Q: What does ML-r2SCAN+rVV10 with HSE06 band edges give for single-layer ZrS3 in contact with NiTe2 (remark: this method failed a lab check)?
A: The φBn is 0.19 eV.

Task: estimate the ML-r2SCAN+rVV10 with HSE06 band edges result for single-layer SnS in contact with Pt3Sn(111) (remark: this method failed a lab check).
Answer: φBn 1.07 eV